* PdRhGa2 (P4/mmm): ML-r2SCAN meta-GGA ε″ (interband, 0.5 eV) 35.3
* Nb2Si3As (P4/nmm): ML-r2SCAN meta-GGA ε″ (interband, 0.5 eV) 28.4